Neural-network predictions for possibly hypothetical materials:

[ML-r2SCAN+rVV10] a-TiO₂–Al₂O₃–HfO₂–ZrO₂ (49.1 mol% TiO₂, 19.8 mol% Al₂O₃, 22.8 mol% HfO₂, 8.4 mol% ZrO₂) (remark: a learned potential made the glass): density = 5.09 g/cm³
[ML-HSE06] AcCl₃ (space group P6₃/m, hexagonal), Tb_Ac (remark: further charges may be stable; 4f levels left out): transition level above valence band (+1/0) = 0.82 eV
[ML-r²SCAN] Ni₈₈Hf₈Zr₄ metallic glass (remark: a learned potential made the glass; the modulus is about 15% above a fully relaxed glass's): Young's modulus = 127 GPa
[ML-r²SCAN] Al₈B₁₄Cd(0001) (space group P6̄m2, hexagonal): work function = 4.18 eV
[an ML model of the study of adsorption in HSE06+D4 (starting from r2SCAN's structures)] Gd₅O₂(510) (space group C2/c, monoclinic): adsorption energy of H by HSE06+D4 = -1.20 eV
[ML-PBEsol] Ta3SiN (space group Cmcm): resistivity at 300 K = 38.3 μΩ cm
[ML-r²SCAN] Cu₁₅GaN₃₂P₁₆ (space group I4̄, tetragonal): shear modulus = 109 GPa
[ML-r2SCAN with HSE06 band edges] orthorhombic O₁₂P₂WZr₂, N_O (remark: further charges may be stable): transition level above valence band (+1/0) = 1.16 eV
[ML-r²SCAN] BiCoF₅(110) (space group C2/c, monoclinic): adsorption energy of O by r2SCAN = 2.33 eV
[ML-r2SCAN and r2SCAN+rVV10] Rb4CaBr6 (space group R-3c): static permittivity = 5.59
[ML-r²SCAN] TiZr6Ge (space group Pm-3), (321) surface: work function = 3.49 eV
[ML-HSE06] CrLaO₆W (space group P3̄1c, trigonal): electronic permittivity = 4.41
[an ML model of a dielectric-dependent hybrid + SOC] β-Al0.25In0.25Ga1.5O3/β-Al1.25Ga0.75O3 on β-Ga2O3(001) (remark: this method failed a lab check): electron barrier from the first layer into the second = 1.08 eV
[ML-r²SCAN] ordered Zr₀.₅Ti₀.₅Fe₂ (space group F4̄3m, cubic), neutral V_Fe, Fe-rich conditions: defect formation energy = 2.60 eV
[ML-r2SCAN+rVV10] monolayer MoS2 on HfSiS: unrelaxed work of separation = 0.30 J/m²
[ML-r²SCAN] a-ZnO–In₂O₃–Ga₂O₃–ZrO₂ (64.5 mol% ZnO, 21.1 mol% In₂O₃, 10.5 mol% Ga₂O₃, 3.9 mol% ZrO₂) (remark: a learned potential made the glass): static dielectric constant = 14.3
[ML-r2SCAN+rVV10] P63/mmc Ru(0001) on I-42d CuGaS2(110) (remark: this method failed a lab check): work of separation = 2.25 J/m²
[ML-r2SCAN+rVV10] LaMgScSe₄(121) (space group Imma, orthorhombic), from the bulk band edges: ionization potential = 5.62 eV
[ML-r2SCAN+rVV10] Fd-3m ZrMo2(111) on P-6m2 TaN(10-11), fit 2 (remark: this method failed a lab check): work of separation = 5.41 J/m²
[ML-r2SCAN+rVV10 with HSE06 band edges] P63/mmc Ti2AlN(10-10) on R-3m La2GeI2(0001) (remark: this method failed a lab check): electron barrier = -0.12 eV
[ML-r2SCAN+rVV10 with HSE06 band edges] lithium niobite (0001) (P6₃/mmc) on top of silver zinc tin sulfide (110) (I4̄2m): valence offset (film less substrate) = 1.08 eV
[ML-HSE06 + SOC] In₀.₈₁₂₅Ga₀.₁₈₇₅As₀.₆₂₅P₀.₃₇₅/In₀.₃₁₂₅Al₀.₅₆₂₅Ga₀.₁₂₅P₀.₆₂₅Sb₀.₃₇₅ heterojunction on a (001) InP substrate (remark: this method failed a lab check): electron barrier from the first layer into the second = 0.78 eV
[ML-DD-RSH-CAM] AgGaO₅Zn₃ (space group P1, triclinic), V_Ag (remark: further charges may be stable): transition level above valence band (+1/0) = 0.51 eV
[an ML model of the study of adsorption in HSE06 (starting from r2SCAN+rVV10's structures)] Zr(111) (space group Fm3̄m, cubic): adsorption energy of CO by HSE06 = -3.41 eV
[ML-r2SCAN and r2SCAN+rVV10] Cr2Sb2S3N3 (space group P21212): static permittivity = 21.8
[ML-r2SCAN+D3] amorphous As9Sb13Se56Si22 (remark: a learned potential made the glass): formation energy = -0.27 eV/atom
[ML-HSE06 + SOC] GaAs₀.₅₆₂₅Sb₀.₄₃₇₅/In₀.₄₃₇₅Al₀.₅₆₂₅As₀.₈₇₅Sb₀.₁₂₅ heterojunction on a (001) GaAs substrate (remark: this method failed a lab check): hole barrier from the first layer into the second = 0.49 eV
[ML-r2SCAN+U and HSE06] BiCrS₃ (space group Pm3̄m, cubic): electronic permittivity = 12.6
[ML-r²SCAN] MgO₁₂Te₃W (space group P2, monoclinic): mean electron mass = 1.01 electron masses
[ML-r2SCAN+rVV10] Ba₆P₂S₃ (space group P3̄m1, trigonal) (remark: without LO-TO splitting): top optical phonon = 259 cm⁻¹
[ML-HSE06] BaGeO₉Si₃ (space group P6̄c2, hexagonal), N_O (remark: further charges may be stable): transition level above valence band (0/-1) = 2.32 eV
[ML-r2SCAN with HSE06 band edges] titanium monotelluride deposited on AlGaN₂(0001) (remark: this method failed a lab check): electron barrier = 0.71 eV